Estimated by a model fitted to DFT

Compound & Method & Remark & Work of separation [J/m²] \\
\hline
RhTe(10$\bar{1}$1)/NaHoS$_2$(10$\bar{1}$1) & ML-r2SCAN+rVV10 & this method failed a lab check: work of separation & 1.1 \\
SrHg(110)/ilmenite-type CaSnO$_3$(10$\bar{1}$4) & ML-r2SCAN+rVV10 & this method failed a lab check: work of separation & 1.72 \\